Within an ML model of the study of adsorption in HSE06 (starting from r2SCAN's structures), the (001) face of monoclinic ordered Hf3Si2Se0.25S0.75 (P2_1/m) is found to have an adsorption energy of H by HSE06 of 0.12 eV.
The (10-12) face of hexagonal NdZnGaH2 (P6_3/mmc) was studied in ML-RPBE, where its adsorption energy of H by RPBE equals -0.27 eV.
The (311) face of orthorhombic La4SiPb2O10 (P222) was studied in an ML model of the study of adsorption in HSE06 (starting from r2SCAN's structures), where its adsorption energy of NH3 by HSE06 equals -0.98 eV.
Within an ML model of the study of adsorption in HSE06 (starting from r2SCAN's structures), the (110) face of tetragonal Ta2ZrN3 (I4/mmm) is found to have an adsorption energy of H2O by HSE06 of -0.77 eV.
Within an ML model of the study of adsorption in HSE06 (starting from r2SCAN's structures), the (210) surface of ZrPdSn (Pnma) is found to have an adsorption energy of NH3 by HSE06 of -1.19 eV.
The (100) face of orthorhombic Cr3PtB3 (Cmcm) was studied in an ML model of the study of adsorption in HSE06+D4 (starting from r2SCAN's structures), where its adsorption energy of O by HSE06+D4 equals -1.36 eV.
Within an ML model of the study of adsorption in HSE06 (starting from r2SCAN's structures), the (111) face of orthorhombic VWB (Cmcm) is found to have an adsorption energy of CO by HSE06 of -2.18 eV.
Within an ML model of the study of adsorption in HSE06 (starting from r2SCAN's structures), the (0001) surface of CrPd4S8 (P63/mmc) is found to have an adsorption energy of HCOO by HSE06 of -0.76 eV.
Within ML-RPBE, the (110) face of cubic Co2BGe (Fm-3m) is found to have an adsorption energy of N by RPBE of -0.18 eV.
Within an ML model of the study of adsorption in HSE06+D4 (starting from r2SCAN's structures), the (0001) face of rhombohedral BaHf6N9 (R-3) is found to have an adsorption energy of F by HSE06+D4 of -0.12 eV.
The (2-1-12) face of trigonal Ti2CeO6 (P-31m) was studied in an ML model of the study of adsorption in HSE06 (starting from r2SCAN's structures), where its adsorption energy of H by HSE06 equals -1.06 eV.
Within ML-DFT-r2SCAN, the (211) face of tetragonal Sc5Ru4In (P4/m) is found to have an adsorption energy of H2O by r2SCAN of -1.06 eV.